Machine-learning estimates, not calculations

## 4H-silicon carbide (space group P6_3mc, no. 186), Mg replacing Si adjacent to vanadium replacing C
estimated HSE06 hybrid DFT results
remark: shallow levels aren't counted
transition level above valence band (+1/0): 0.76 eV

## alpha-alumina, N replacing O adjacent to Sn replacing Al
ML-predicted HSE06 hybrid DFT results
remark: shallow levels aren't counted
transition level above valence band (0/-2): 6.64 eV